Estimates, from a fitted model

Columns: ML-estimated thermal conductivity [W/(m K)]; ML-estimated melting temperature [K]; ML-estimated highest optical mode frequency [cm⁻¹]; ML-estimated formation energy [eV atom⁻¹]; ML-estimated volume per atom [Å³/atom]
Sc₀.₉₅Yb₀.₀₅RhO₃, 6.0 1900 672 -2.43 10.5
Ga₅Tl₃Te₇S₄, 0.63 940 364 -0.51 29
MgSi₀.₈₅Ti₀.₁₅N₂Yb₀.₀₂O₀.₀₃, 10.1 2000 1006 -1.40 11.0
Cd3In5Si3As10P, 2.76 1100 417 -0.25 25
ZrFeSb [F-43m], 12.3 1700 255 -0.58 19.1
Ga₂Ta₂Dy₆O₁₇, 1.53 2200 825 -3.43 12.3
Pb₀.₉₅Ba₀.₀₅Se, 1.36 1300 47.3 -0.57 29
RuIn₃Cd, 8.4 1000 229 -0.13 22
Fe₀.₉₉Zr₀.₀₁Mo₃Se₄, 2.55 1300 318 -0.52 19.7
SnFeTe₃, 1.51 920 217 -0.21 28
NiMgAs [F-43m], 22.3 1300 278 -0.51 16.0
Ag₂CdGeSe₄, 0.55 1100 279 -0.35 26
Zn₂BaKF₇, 1.40 1100 531 -3.16 14.2
CdSiP₀.₁₄As₁.₈₆, 3.23 1100 429 -0.20 23
Cr₂TeS, 4.36 1400 334 -0.56 18.1
Sn₂CoSm₆S₁₄, 0.90 1500 374 -1.72 22
SnInTe₃, 0.56 830 196 -0.28 33
BiLiCs₂Br₆, 0.271 830 214 -1.50 35
MnPGe₃, 10.2 910 339 -0.16 17.4
Hg₀.₈Ba₀.₂Se, 0.356 1000 206 -0.66 29
In₂BaGeSe₆, 0.54 1200 285 -0.95 28
CoTmSb, 2.38 1700 231 -0.74 19.7
Mn₂S₇, 2.88 920 512 -0.53 20
Li₂BaS₂, 2.47 1600 386 -1.88 21